PaS in Fm-3m, #225
functional: ML-r²SCAN+rVV10
E_coh: 6.7 eV per atom

AlBiSe3 in P-3
functional: ML-r²SCAN+rVV10
E_coh: 3.6 eV per atom

Sr6Zn3Ga2Sn2Se16 in I2_13, #199
functional: ML-r²SCAN+rVV10
E_coh: 3.9 eV per atom

Mg9Ta16O48 in Fmmm, #69
functional: ML-r²SCAN
E_coh: 6.9 eV per atom

La3Ni8Zn3 in C2/m
functional: ML-r²SCAN
E_coh: 4.1 eV per atom

Sc3Zr2Ag in P4/mmm, #123
functional: ML-r²SCAN
E_coh: 4.4 eV per atom

Zn4TiN4 in C2/m, #12
functional: ML-r²SCAN
E_coh: 3.7 eV per atom

Ba4RhO6 in R-3c
functional: ML-r²SCAN
E_coh: 5.2 eV per atom

Ag2TiAl in P4mm
functional: ML-r²SCAN
E_coh: 3.6 eV per atom

Zr2Ni2Pd in P4/mbm, #127
functional: ML-r²SCAN
E_coh: 5.5 eV per atom

Y2ZnCu in Fm-3m
functional: ML-r²SCAN
E_coh: 3.7 eV per atom

LaMg2CuPt2Au9 in Pm, #6
functional: ML-r²SCAN
E_coh: 4.0 eV per atom